Rough figures, taken from calculations and perturbed at random

Compound; Space group; System; Functional; Result
monoclinic HfO2; P21/c; C on O's site next to Zr on Hf's site; approximate hybrid DFT (HSE06); (+/2−) defect level below the bottom of the conduction band 2.56 eV
hafnium zirconate; Pc; yttrium incorporated on the hafnium sublattice adjacent to tantalum incorporated on the hafnium sublattice (Y_{Hf}–Ta_{Hf}), compositionally ordered alloy; approximate hybrid DFT (HSE06); (+/0) defect level above the top of the valence band 0.77 eV